A fitted model's guesses for known or invented materials (not calculations).

cubic Mo$_{2}$Pt (space group Fd$\bar{3}$m)
functional: ML-r2SCAN
elastic constant C$_{11}$: 429 GPa

SbSe (space group Pnma)
functional: ML-r2SCAN
phonon free energy F$_{ph}$(100 K): 10.5 meV/atom